Estimates for ideal, clean interfaces

Q: What does ML-predicted r2SCAN+rVV10 give for a film of Ni(111) on Si-ended A15-type V3Si(111) (remark: this method has passed no lab check, and failed one on pairs that react)?
A: The interfacial cleavage energy is 4.4 J/m2.

Task: estimate the ML-predicted r2SCAN+rVV10 result for P4/mmm MnGa(001) on Cmcm CrB(021).
Answer: work of separation (WoS) 5.9 J/m2

Q: What does ML-predicted r2SCAN+rVV10 give for a trigonal SiTe2(0001)/orthorhombic Sr2SnS4(100) junction (remark: this method failed a lab check: work of separation)?
A: The work of separation (WoS) is 0.3 J/m2.

Q: What does ML-predicted r2SCAN+rVV10 give for Pm-3m CoGa(110) on F-43m CdS(110) (remark: this method failed a lab check: work of separation)?
A: The work of separation (WoS) is 1.3 J/m2.

Task: estimate the ML-predicted r2SCAN+rVV10 result for I4/mmm In(001) on I-42d ZnCN2(110) (remark: this method failed a lab check: work of separation).
Answer: work of separation (WoS) 0.5 J/m2

Q: What does ML-predicted r2SCAN+rVV10 give for a trigonal Ta2C(0001)/tetragonal TiSb2(112) junction?
A: The work of separation (WoS) is 3.7 J/m2.

Task: estimate the ML-predicted r2SCAN+rVV10 result for a L10 MnPt(001)/cubic OsSi(110) junction (remark: this method failed a lab check: work of separation).
Answer: work of separation (WoS) 3.9 J/m2

Q: What does ML-predicted r2SCAN+rVV10 give for a cubic YSe(100)/cubic V3Si(100) junction?
A: The work of separation (WoS) is 1.9 J/m2.

Q: What does ML-predicted r2SCAN+rVV10 give for a cubic Ta3Al2C(100)/rhombohedral IrF3(10-11) junction (remark: this method failed a lab check: work of separation)?
A: The work of separation (WoS) is 4.2 J/m2.

Task: estimate the ML-predicted r2SCAN+rVV10 result for a trirutile Bi2MgO6(100)/cubic InSb(110) junction.
Answer: work of separation (WoS) 2.1 J/m2

Q: What does ML-predicted r2SCAN+rVV10 give for a tetragonal AgLaOS(102)/tetragonal Sr3Ti2O7(001) junction?
A: The work of separation (WoS) is 1 J/m2.

Task: estimate the ML-predicted r2SCAN+rVV10 result for I41/amd Sn(101) on P63/mmc La(0001).
Answer: work of separation (WoS) 2.3 J/m2

Task: estimate the ML-predicted r2SCAN+rVV10 result for a cubic Ir(111)/tetragonal Pt3Ge(112) junction.
Answer: work of separation (WoS) 3.8 J/m2

Task: estimate the ML-predicted r2SCAN+rVV10 result for a bcc Nb(100)/hexagonal Nb3S4(11-20) junction.
Answer: work of separation (WoS) 2.7 J/m2

Task: estimate the ML-predicted r2SCAN+rVV10 result for a tetragonal Mn2Au(001)/cubic FeNi3(100) junction.
Answer: work of separation (WoS) 4.3 J/m2

Task: estimate the ML-predicted r2SCAN+rVV10 result for a L10 MnPt(110)/cubic RbBr(110) junction (remark: this method failed a lab check: work of separation).
Answer: work of separation (WoS) 0.6 J/m2

Q: What does ML-predicted r2SCAN+rVV10 give for a rhombohedral Ni3Se2(11-20)/pyrochlore Ca2Nb2O7(110) junction (remark: this method failed a lab check: work of separation)?
A: The work of separation (WoS) is 1 J/m2.

Task: estimate the ML-predicted r2SCAN+rVV10 result for an orthorhombic HfGeTe4(010)/rhombohedral TlBiS2(0001) junction.
Answer: work of separation (WoS) 0.2 J/m2

Task: estimate the ML-predicted r2SCAN+rVV10 result for a tetragonal Ta2Si(101)/orthorhombic In4Se3(010) junction (remark: this method failed a lab check: work of separation).
Answer: work of separation (WoS) 1.6 J/m2

Task: estimate the ML-predicted r2SCAN+rVV10 result for a L21 Co2FeAl(100)/cubic ScAl3(110) junction.
Answer: work of separation (WoS) 4.1 J/m2

Q: What does ML-predicted r2SCAN+rVV10 give for Fd-3m ZrMo2(110) on R-3 MnTiO3(10-14) (remark: this method failed a lab check: work of separation)?
A: The work of separation (WoS) is 2.9 J/m2.

Task: estimate the ML-predicted r2SCAN+rVV10 result for a tetragonal Ti5Te4(110)/bcc W(110) junction.
Answer: work of separation (WoS) 2.4 J/m2

Task: estimate the ML-predicted r2SCAN+rVV10 result for Fm-3m ScSe(100) on Ima2 Ba2In2O5(100) (remark: this method failed a lab check: work of separation).
Answer: work of separation (WoS) 2.1 J/m2

Q: What does ML-predicted r2SCAN+rVV10 give for a film of Pt3Sn(111) on TaN-ended ε-Fe2N-type Ta2N(−12−11) (remark: this method has passed no lab check, and failed one on pairs that react)?
A: The interfacial cleavage energy is 3.9 J/m2.